| Formula | Symmetry | Case | Theory | Energy to exchange two nearby atoms [eV] |
|---|---|---|---|---|
| orthorhombic Mo4 Si5 W2 | Ibam | Mo and W on each other's sites, charge: 0 | ML-r²SCAN | -0.12 |
| hexagonal Ni1 P1 V1 | P-62m | V and Ni on each other's sites, charge: 0 | ML-r²SCAN | 1.54 |
| Y4GeBi2Se | P2/m | Ge and Y on each other's sites, charge: 0 | ML-r²SCAN+rVV10 | 7.29 |
| tetragonal Ca1 Ga4 La1 | P4/mmm | Ga and La on each other's sites, charge: 0 | ML-r²SCAN | 2.99 |
| rhombohedral Sb3 Sr1 | R-3m | Sb and Sr on each other's sites, charge: 0 | ML-r²SCAN | 1.41 |
| orthorhombic Ba12 Bi3 Lu3 O26 Te1 | Cmmm | Bi and Lu on each other's sites, charge: 0 | ML-r²SCAN | 0.47 |
| tetragonal Ru1 Ta2 V1 | P4/mmm | Ta and Ru on each other's sites, charge: 0 | ML-r²SCAN | 0.71 |
| monoclinic Ga7 Ru3 | P2_1/m | Ru and Ga on each other's sites, charge: 0 | ML-r²SCAN | 1.69 |
| Th2Zr6Al3InC4 | P63/mmc | In and Th on each other's sites, charge: 0 | ML-r²SCAN | 2.87 |
| orthorhombic Cu1 N1 Sc3 | Imma | Sc and Cu on each other's sites, charge: 0 | ML-r²SCAN | 3.45 |
| Nb3Ge | I-4 | Ge and Nb on each other's sites, charge: 0 | ML-r²SCAN | 2.29 |
| cubic In3 Sc4 Ta2 Zn2 | Fm-3m | Ta and Sc on each other's sites, charge: 0 | ML-r²SCAN | 0.64 |